Estimates, from a fitted model

# ML-estimated thermal conductivity [W/(m K)]; ML-estimated Young's modulus [GPa]; ML-estimated Debye temperature [K]
Hf₀.₀₂Zr₀.₉₈Se₂ is 5.6 57 218
magnesium metaborate is 14.4 240 909
MgSiP0.8As1.2 is 10.1 80 350
Li₀.₇₂Na₀.₂₈InSe₂ is 1.94 41 215
Ga₂Br is 2.83 35 190
NaCo₂P₂ is 21.5 120 368
Nb₃In₀.₅₃₉Te₃.₉₆Se₀.₀₄ is 1.51 90 211
Cu₃BS₄ is 5.5 80 349
Ni₀.₇Pt₀.₃P is 11.6 180 370
HfSn3SeS7 is 1.47 56 229
BaP₂CO₈ is 2.31 70 388
In₀.₉Yb₁.₁Si₂O₇ is 4.61 190 501
Ca₂LaInS₅ is 1.16 74 297
NaNbP (space group Pnma, orthorhombic) is 8.0 110 347
Er₂Ge₂S₇ (space group C2/m, monoclinic) is 1.74 64 264
FeHfSb is 10.0 160 291
SrS3 is 1.80 60 286
Gd₂BeO₄ is 3.24 160 411
Zn6Ge3Br3N7 is 4.58 120 359
Cd₀.₈Sr₀.₂Cl₂ is 0.80 28 186
BaEr₂Cu₆Ge₃S₁₃ is 0.78 79 302
Cd₃HgS₄ is 2.50 47 198
TiGe3O8 (space group P-43m) is 6.3 250 645
SnPbSe₂ is 0.95 63 184